ML-r2SCAN+rVV10 and r2SCAN predicts that Mg2ZnAs2 (Cmc2_1, no. 36) has a hole polaron mass of 0.48 m_e. ML-r2SCAN+rVV10 and r2SCAN gives WO2Cl2 (tungstyl chloride) (Pmc2_1, no. 26) a strongest infrared line's intensity of 2338 km/mol. ML-DFT (r2SCAN) predicts that YZn3As3 (P63/mmc) has a predicted least direct gap slope with log volume of 0.22 eV. ML-DFT (r2SCAN) predicts that SiSn2As3Pt4Au8 (Pnma, no. 62) has a highest plasma frequency of 4.55 eV.